Estimated by a model fitted to DFT

## R-3m PdCoO2 (01-12)/P6_3/mmc AgCoO2 (10-10)
estimated r2SCAN+rVV10 results
remark: this method failed a lab check: work of separation
work of separation: 1.76 J/m²

## I4/mmm K2HgO2 (001)/Cmc2_1 Gd3GaO6 (110)
estimated r2SCAN+rVV10 results
work of separation: 0.87 J/m²